# Approximate values from a learned model for possibly hypothetical materials (not calculations)

Calculations on rhombohedral Ra₃ZnO₄ (R3̄c) with ML-DFT-r2SCAN yield an electron mass m* in the basal (ab) plane of 0.42 m_e.
With ML-DFT-PBEsol, we obtain for cubic Ru₂₀Al₃B₆ (Fm3̄m) a density of states at the Fermi level of 0.90 per eV per atom.
With ML-DFT-r2SCAN, we obtain for tetragonal Mn₆MoNi (I4/mmm) a L* of 79.6.
With ML-DFT-r2SCAN, we obtain for monoclinic TaHfFeRu₃ (P2₁/m) a minimum unscreened plasma frequency of 2.39 eV.
With ML-r2SCAN+U and HSE06, we obtain for tetragonal LuNiO₂ (I4₁/amd) a frequency of the strongest IR mode of 422 cm⁻¹.
With ML-DFT-r2SCAN, we obtain for monoclinic LaSn₃Ge₃Rh₇ (Pm) a Pugh ratio (K/G) of 2.46.
With ML-r2SCAN+U, we obtain for rhombohedral Sr₃TlYO₆ (R3̄c) (300 K) a percentage contribution of four-phonon processes to the scattering of heat-carrying phonons of 7.3.
Calculations on monoclinic Rb₂KY₂Cl₉ (Cc) with ML-r2SCAN+rVV10 yield an electron density-of-states effective mass of 4.6 m_e.
Calculations on tetragonal ordered Zr₀.₅Ti₀.₅Cu (P4/mmm) with ML-DFT-r2SCAN yield an imaginary part of the dielectric constant due to interband transitions at 5 eV of 8.7.
Calculations on La3RhSn (Pnma) with ML-r2SCAN+rVV10 yield a resistivity–mean free path product along the worst axis of 56 ×10⁻¹⁶ Ω m².
With ML-r2SCAN+rVV10, we obtain for monoclinic Ag₂MnGeCu₂Se₂ (P2₁) a Debye temperature from the mean phonon frequency of 239 K.
Calculations on monoclinic Ho₃In₂Co₄SnRu₂ (P2₁) with ML-DFT-r2SCAN (remark: 4f moments left out) yield a magnetic moment per atom of 0.001 μB/atom.